These calculated values have been blurred a little, so none is exact.

We report the approximate r²SCAN (VASP, relaxed, spin orbit: False) dopant segregation energy referenced to the bulk for the In-doped a-Ti0.33Si0.67/Si contact (sample 3, dopant on Si site 1 in plane 2, with 4 Si neighbors) as about -0.73 eV.
If approximate HSE06 + spin-orbit coupling is used for an AlSb/In0.875Ga0.125As0.875Sb0.125 heterostructure (substrate: GaSb(001)), the resulting barrier height for holes going from AlSb to In0.875Ga0.125As0.875Sb0.125 is 0.1 eV.
For the barrier height for holes going from HgCdTe2 to CdS for the tetragonal HgCdTe2(001) [zincblende (100)]/hexagonal CdS(10-10) interface, the approximate r²SCAN+rVV10 with HSE06 band edges value is 0.80 eV.
Approximate r²SCAN+rVV10 with HSE06 band edges predicts the barrier height for holes going from PdSe2 to WTe2 for 1L-WTe2/1L-PdSe2 (remark: this method failed a lab check: barrier for holes) to be -1.04 eV.
When Pnma LaRhO3(001) on P-4m2 AlInP2(100) [zincblende (110)] is treated with approximate r²SCAN+rVV10 with HSE06 band edges, the barrier height for electrons going from AlInP2 to LaRhO3 is about -0.69 eV.
For reference, the approximate DFT (r2SCAN) E_mig for 3D diffusion for F migration by the interstitial mechanism in TiC (Fm-3m, rock-salt) is 4.91 eV.
Approximate hybrid DFT (HSE06) transition level ε(2+/0) measured down from the CBM for O replacing As neighboring Se replacing As in zinc blende GaAs (F-43m) (remark: the host may rearrange around O_As–Se_As(0)): 0.54 eV.
Method: approximate DFT (r2SCAN); property: transition level ε(3+/+) measured from the VBM; structure: Cl on Se's site next to a vacancy of Se in zinc-blende ZnSe (F-43m) (remark: the host may rearrange around Cl_Se–v_Se(+1)); value: 1.20 eV.
Approximate DFT (r2SCAN) | Os3Ir in contact with HfO2 (remark: a learned potential made the glass) | ideal work of separation with unrelaxed surfaces | about 2.06 J m-2
At the approximate r²SCAN+rVV10 level, the work of separation without relaxation for monolayer ZrSe2 supported on Al(100) is 1.26 J m-2.
Applied to Ti replacing Hf neighboring a vacancy on the Hf sublattice in zircon-type HfSiO4, approximate DFT (r2SCAN) gives the binding energy of the complex (Ti(Hf)⁰ + V(Hf)⁰ -> (Ti(Hf)–V(Hf))⁰, energy cost of separating the pair) as about 0.7 eV.
Our approximate LDA (Quantum ESPRESSO, on a learned potential's structure, mesh ang: 32) estimate of the E_seg per defect for the Si-doped Ir Σ3(111) GB (substitution at the open site, 3-fold cell) is about 0.35 eV.
When Bi replacing P at the interface between In0.5Al0.5P and the In0.5Ga0.5P(001) substrate (1.55×10¹⁴ per cm²) is treated with approximate DFT (r2SCAN), the E(P site, bulk In0.5Al0.5P) − E(main interface site) is about 0.2 eV.
